Q: What does ML-r²SCAN give for strontium manganese sulfide (Sr3Mn2S7) (No. 139)?
A: The plasma frequency ωp is 2.57 eV.

Q: What does ML-r²SCAN give for calcium silver silicide (CaAg4Si2) (No. 136)?
A: The plasma frequency ωp is 4.64 eV.